Approximate values from a learned model (not calculations):

We ran ML-r²SCAN+rVV10 with HSE06 band edges on C(0001) (P6_3/mmc) deposited on AlN(11-20) (P6_3mc), coincidence cell 4 (remark: this method failed a lab check) and found that its n-SBH is 3.49 eV.
When CoSi2(111) (Fm-3m) deposited on AgAlSe2(101) (I-42d) is calculated with ML-r²SCAN+rVV10 with HSE06 band edges (remark: this method failed a lab check), the n-SBH is 0.88 eV.
We ran ML-r²SCAN+rVV10 with HSE06 band edges on Mo(110) (Im-3m) deposited on Ba3Nb2O8(0001) (R-3m) (remark: this method failed a lab check) and found that its n-SBH is 1.42 eV.
We ran ML-r²SCAN+rVV10 with HSE06 band edges on In(101) (I4/mmm) deposited on CaGa2As2(11-20) (R-3m) (remark: this method failed a lab check) and found that its n-SBH is 0.81 eV.
When Fm-3m Pb(100) on P4/nmm WO3(001) is calculated with ML-r²SCAN+rVV10 with HSE06 band edges (remark: this method failed a lab check), the n-SBH is -0.55 eV.
When P-3m1 Ag2F(10-10) on I-42m Cu2CdSnTe4(101), fit 3 is calculated with ML-r²SCAN+rVV10 with HSE06 band edges (remark: this method failed a lab check), the n-SBH is 0.22 eV.
We ran ML-r²SCAN+rVV10 with HSE06 band edges on P63/mmc RhTe(10-10) on Pm-3m KTaO3(110) (remark: this method failed a lab check) and found that its n-SBH is 0.62 eV.
We ran ML-r²SCAN+rVV10 with HSE06 band edges on MgPd(111) (Pm-3m) deposited on ZrO2(110) (P2_1/c) (remark: this method failed a lab check) and found that its n-SBH is 1.25 eV.